Estimates, from a fitted model

Table. ML-estimated energy gap [electron-volts].
CsCd4Ga5Se12: 2.28
Na3CuPHBrO5: 2.91
SnHgGeSe4 [Ama2, no. 40]: 1.54
Sm3Sb5S12: 1.44
CdAl8Te13: 2.08
BaMgSnS4: 2.82
Pb2.94Ca0.06P2S8 [P213]: 2.34
BN0.97S0.03: 5.64
K2Zn0.06Hg2.94Ge2Se8: 2.06
Y0.95Nd0.05In3S6: 1.27
Ca0.99Bi0.01O: 6.14
Te0.92Se0.08Br4: 2.24
BaAl2S4 (barium aluminum sulfide): 5.01
H6ZrBr6O20: 4.72
LiZr2InO6: 4.74
Ga3AsN2: 1.51
Ca2.7Eu0.3In2P4: 1.28
H8RuN2Br6: 1.70
HoFe0.33Cr0.67O3: 2.06
Ba2TbTaO6 [C2/m, no. 12]: 4.38
Ga0.25Al0.75S: 2.82
NiBi2I2O11: 2.46
Eu0.99Ca0.01HgGeSe4 [Ama2, no. 40]: 2.02
Ba3In3As5: 0.63